Task: estimate the ML-r2SCAN+rVV10 result for bilayer LuI3 (remark: this method failed a lab check).
Answer: work of separation 0.185 J m-2